Estimated by a model fitted to DFT

| Compound | Method | Remark | Separation work [J m-2] |
|---|---|---|---|
| hexagonal TaSi2(10-10)/PbFCl-type NdOCl(001) | ML-r2SCAN+rVV10 | this method failed a lab check: work of separation | 0.7 |
| orthorhombic SrSn(010)/trigonal Co2AlSi2(11-20) | ML-r2SCAN+rVV10 | - | 1.4 |
| δ-Ni2Si(101)/rhombohedral Bi2Te3(0001) | ML-r2SCAN+rVV10 | this method failed a lab check: work of separation | 1.2 |
| P6222 NbGe2(10-10) on Ia-3 AgSbF6(110) | ML-r2SCAN+rVV10 | this method failed a lab check: work of separation | 2.1 |
| Imm2 Cu2GeTe3(010) on P4/mbm Mo3B2(201) | ML-r2SCAN+rVV10 | - | 2.2 |
| hexagonal WC(10-11)/hexagonal Pd2Si(11-21) | ML-r2SCAN+rVV10 | - | 3.3 |
| R-3c LaAlO3(11-20) on Ia-3 Lu2O3(110) | ML-r2SCAN+rVV10 | - | 1.8 |
| cubic Nb3Ge(111)/cubic Mo3Ga(111) | ML-r2SCAN+rVV10 | - | 5.2 |
| orthorhombic SnS(100)/cubic KMgF3(100) | ML-r2SCAN+rVV10 | - | 0.3 |
| P63/mmc Ru(10-11) on C2/c Y2SiO5(11-1) | ML-r2SCAN+rVV10 | this method failed a lab check: work of separation | 1.4 |
| bcc Li(110)/antiperovskite Ti3InN(110) | ML-r2SCAN+rVV10 | - | 2.1 |
| monoclinic AlNbO4(001)/tetragonal Sm2O2Te(101) | ML-r2SCAN+rVV10 | - | 0.8 |